Estimates, from a fitted model

For each compound: ML-estimated volume modulus [GPa]; ML-estimated enthalpy of formation from the elements [eV per atom]; ML-estimated thermal conductivity κ [W/(m K)]; ML-estimated melting point [K]; ML-estimated volume per atom [Å³]
tantalum tungsten boride Ta$_{0.79}$W$_{0.21}$B: 317 -0.76 53 3454 10.96
tetragonal GdSb$_2$IO$_4$ (P4/mmm, #123): 70 -2.05 1.47 1326 17.85
Ba(OsAl3)4: 118 -0.46 8.3 1870 16.96
europium nickel arsenide Eu$_2$Ni$_{12}$As$_7$: 130 -0.55 6.2 1409 14.22
chromium palladium oxide CrPdO$_4$: 36.4 -1.26 6.9 916 13.72
europium lead oxide Eu$_{0.969}$Pb$_{0.031}$O: 109 -3.12 2.27 2328 17.09
B$_{5.25}$Ga$_{0.75}$As: 140 -0.19 32.7 1943 10.22
zinc beryllium telluride Zn$_{0.39}$Be$_{0.61}$Te: 58 -0.50 12.1 1522 24.3